Predictions of a model fitted to DFT (not simulated directly).

Formula; Symmetry; Functional; Remark; Result
interface between crystalline Ti₃Hf and a-Al₂O₃, with 7 interfacial O atoms per nm²; -; ML-DFT-r2SCAN; "a learned potential made the glass; this method failed a lab check"; effective work function 3.47 eV
Cs₃Se₅; P1; ML-r2SCAN+rVV10; -; predicted band gap 0.93 eV
InNTe; Pca21; ML-DFT-r2SCAN; -; static relative permittivity 19.0
interface between WSi and a-Al₂O₃; -; ML-DFT-r2SCAN; "a learned potential made the glass; this method failed a lab check"; effective work function 4.19 eV